At the ML-r2SCAN level, PrZnAsO (P1) shows a highest polar longitudinal frequency of 537 cm-1.
At the ML-r2SCAN level, Rh3Pt6Pd2Sn12Co6 (No. 166) shows a resistivity times mean free path of 21 ×10⁻¹⁶ Ω m².
At the ML-r²SCAN+rVV10 level, GaNiLa2 (No. 11) shows a density of 6.8 g/cm³.
According to ML-r²SCAN+rVV10 shifted to the HSE06 gap, C2H8Br3CuPO (No. 60) has a refractive index at long wavelengths of 1.8.